Estimated by a model fitted to DFT

crystal & theory & remark & work of separation [J m⁻²] \\
\hline
CoGe (100) [C2/m] on a Ru (0001) [P6_3/mmc] substrate & surrogate r²SCAN+rVV10 & - & 3.91 \\
Al (001) in contact with HfO2 (001) (tetragonal zirconia structure) & surrogate r²SCAN+rVV10 & this method failed a lab check: a work of adhesion's change between two substrates & 1.13 \\
Nb4N5 (001) [I4/m] on a Mo5Si3 (100) [I4/mcm] substrate & surrogate r²SCAN+rVV10 & - & 3 \\
InSe (0001) [R3m] on a BAs (111)B [F-43m] substrate & surrogate r²SCAN+rVV10 & - & 0.27 \\
P63/mmc Ti(10-11) on P21/m TaSe3(10-2) & surrogate r²SCAN+rVV10 & - & 2.9 \\
Pt (001) in contact with HfN (110) (rock salt type) & surrogate r²SCAN+rVV10 & this method has passed no lab check, and failed one on pairs that react & 4.55 \\
P-6m2 WC(11-20) on Pnnm Pd2B(101) & surrogate r²SCAN+rVV10 & - & 4.28 \\
Nb4O5 (100) [P4_2/nmc] on a Ho2O2Se (0001) [P-3m1] substrate & surrogate r²SCAN+rVV10 & this method failed a lab check: work of separation & 2.32 \\
ScTe (10-13) [P6_3/mmc] on a Ca (111) [Fm-3m] substrate & surrogate r²SCAN+rVV10 & - & 1.22 \\
MoP (10-11) [P-6m2] on an As2S3 (010) [P2_1/c] substrate & surrogate r²SCAN+rVV10 & this method failed a lab check: work of separation & 1.24 \\
Cu3Au (111) in contact with W2B (101) (CuAl2 type) & surrogate r²SCAN+rVV10 & this method has passed no lab check, and failed one on pairs that react & 3.76 \\
Al (110) [Fm-3m] on a La2TiO5 (100) [Pnma] substrate & surrogate r²SCAN+rVV10 & this method failed a lab check: work of separation & 1.62 \\
Ho (0001) [P6_3/mmc] on an Ag3Sn (001) [Pmmn] substrate & surrogate r²SCAN+rVV10 & - & 2.53 \\
Ir3Si4 (100) [Pnma] on a TiAl (110) [P4/mmm] substrate & surrogate r²SCAN+rVV10 & - & 3.52 \\
NiSi (111) [Pnma] on a Mg (10-10) [P6_3/mmc] substrate & surrogate r²SCAN+rVV10 & - & 2.59 \\
Cu (100) [Fm-3m] on a Rh (100) [Fm-3m] substrate & surrogate r²SCAN+rVV10 & - & 3.98 \\